| crystal | space group | functional | result |
|---|---|---|---|
| Ni2FeF6 | Pbcn | ML-r²SCAN+U and HSE06 | high-frequency dielectric constant ε∞ 2.45 |
| Ba2CuF2KTe2 | P-4m2 | ML-HSE06 | high-frequency dielectric constant ε∞ 4.69 |
| AgIn5S8 | P-4 | ML-r²SCAN | optical dielectric constant calculated with r2SCAN 5.94 |
| Ga11La6O28Sb | C2 | ML-r²SCAN | high-frequency dielectric constant ε∞ 3.70 |
| Au2MgS2 | P4_12_12 | ML-r²SCAN and r²SCAN+rVV10 | high-frequency dielectric constant ε∞ 6.89 |
| Sc3Al3B2S6O6 | P21/c | ML-HSE06 | high-frequency dielectric constant ε∞ 4.40 |
| Cs2O10Ti3Y2 | P-1 | ML-r²SCAN+U and HSE06 | high-frequency dielectric constant ε∞ 3.85 |
| Ag3Al6Li3Se8Te4 | Pc | ML-r²SCAN | high-frequency dielectric constant ε∞ 5.64 |